Predictions of a model fitted to DFT for known or invented materials (not simulated directly):

Crystal & Space group & Functional & Predicted band-gap energy [eV] \\
\hline
magnesium potassium oxide Mg4KO5 & No. 12 & ML-HSE06 & 2.25 \\
strontium zinc gallium sulfide Sr5ZnGa6S15 & No. 40 & ML-HSE06 & 3.66 \\
MgYSr2P3C2 & No. 8 & ML-HSE06 & 0.80 \\
cobalt iodide CoI2 & No. 164 & ML-HSE06 & 2.75 \\
Ag3AsO4 & No. 36 & ML-HSE06 & 1.37 \\
Ge2B2O5 & No. 4 & ML-HSE06 & 4.22 \\
sodium copper scandium chloride NaCu2ScCl8 & No. 1 & ML-HSE06 & 2.68 \\
rubidium mercury fluoride RbHgF2 & No. 6 & ML-HSE06 & 3.35 \\
Bi3AsO3 & P21/m & ML-HSEsol & 0.32 \\
ordered Cs6Cd0.5Hg0.5Se4 & No. 84 & ML-DD-RSH-CAM with spin-orbit coupling & 3.38 \\
rubidium thallium yttrium chloride Rb2TlYCl6 & No. 14 & ML-HSE06 & 5.32 \\
Tl2SiS & No. 122 & ML-HSE06 & 0.50 \\
Tl2PbPuBr8 & P-1 & ML-HSE06 & 1.48 \\
Ac2NaAsTe2 & No. 164 & ML-HSE06 & 1.43 \\
cadmium gallium aluminum sulfide CdGaAlS4 & No. 14 & ML-HSE06 & 3.59 \\
manganese titanium telluride MnTi2Te4 & No. 12 & ML-HSE06 & 0.05 \\